Learned estimates of DFT results for materials that may not exist:

| compound | symmetry | theory | refractive index at 589 nm for light polarized along c |
|---|---|---|---|
| cesium potassium selenide CsKSe | P4/nmm | ML-r²SCAN+rVV10 shifted to the HSE06 gap | 2.00 |
| F4 H2 S3 | P1 | ML-r²SCAN shifted to the HSE06 gap | 1.69 |
| strontium osmium molybdenum oxide SrOsMoO₆ | P312 | ML-r²SCAN shifted to the HSE06 gap | 2.25 |
| SrMg2As2 | P-3m1 | ML-r²SCAN+rVV10 shifted to the HSE06 gap | 3.13 |
| potassium chromium sulfide K₃Cr₁₁S₁₈ | C2/m | ML-r²SCAN shifted to the HSE06 gap | 3.20 |
| Cs1 N1 O3 Os1 | Pnma | ML-r²SCAN shifted to the HSE06 gap | 1.92 |
| ordered Ba₁.₅Sr₁.₅YFe₂S₈ | Cm | ML-r²SCAN+U shifted to the HSE06 gap | 2.78 |
| Cr2 Mo1 Na3 O24 S6 | P2/c | ML-r²SCAN+U shifted to the HSE06 gap | 1.72 |